These calculated values have been blurred a little, so none is exact.

The predicted highest transition state energy for dopant hopping for vacancy-assisted diffusion of substitutional gallium on indium sites in bixbyite indium sesquioxide (Ia-3, cubic, 3- charge state), using approximate r2SCAN, is about 1.65 eV.
The approximate HSE06 result for the highest transition state energy for dopant hopping of vacancy-assisted diffusion of substitutional copper on cadmium sites in zinc-blende cadmium telluride (F-43m, cubic, 2- charge state, unpaired electrons: 1) is 0.7 eV.
At the approximate r2SCAN level, the highest transition state energy for dopant hopping for vacancy-assisted diffusion of substitutional titanium on molybdenum sites in bcc molybdenum (Im-3m, cubic) is 1.56 eV.
With approximate r2SCAN, the highest transition state energy for dopant hopping for Hf migration by the vacancy mechanism in GaP (F-43m, zinc-blende, on Ga's site, paired with a vacancy of Ga, charge -2) is 0.3 eV.
The approximate HSE06 number for the highest transition state energy for dopant hopping of S migration by the vacancy mechanism in ZnO (P63mc, wurtzite, on O's site, paired with a vacancy of O, charge 0) (remark: In r2SCAN, at the highest saddle, a mostly filled level lies 0.18 eV above the host's conduction edge, so with that method's gap the defect may not hold this charge there) is about 2.37 eV.
The entry for vacancy-assisted diffusion of substitutional palladium on nickel sites in orthorhombic nickel monosilicide (Pnma, orthorhombic) records the approximate r2SCAN highest transition state energy for dopant hopping as about 2.0 eV.
We report the approximate HSE06 highest transition state energy for dopant hopping for vacancy-assisted diffusion of substitutional nitrogen on selenium sites in zinc-blende ZnSe (F-43m, cubic, 1+ charge state) as about 2.93 eV.
If approximate r2SCAN is used for vacancy-assisted diffusion of substitutional ruthenium on titanium sites in rock-salt titanium monocarbide (Fm-3m, cubic) (remark: The search reached its limit of time before it had tried every likely hop, so a lower path is likelier than usual; The C atoms round a vacancy of Ti can bond to each other in many ways, of which a search meets only some), the resulting highest transition state energy for dopant hopping is 5.31 eV.
Property: highest transition state energy for dopant hopping; system: vacancy-assisted diffusion of substitutional tin on zinc sites in zinc-blende ZnS (F-43m, cubic, neutral charge state); approximate r2SCAN value: 0.77 eV.
If you need the highest transition state energy for dopant hopping for F migration by the vacancy mechanism in MgO (Fm-3m, rock-salt, on O's site, paired with a vacancy of O, charge +1) (remark: At the highest saddle the closed shell isn't the lowest electronic state), approximate HSE06 gives 3.63 eV.
The highest transition state energy for dopant hopping that approximate r2SCAN assigns to vacancy-assisted diffusion of substitutional germanium on lanthanum sites in hexagonal lanthanum(III) oxide (P-3m1, trigonal, 2- charge state) (remark: The lowest form's or the saddle's largest moves, in the smaller cell and then in HSE06, add up to over 0.8 Å, so HSE06's value is less sure) is 1.34 eV.
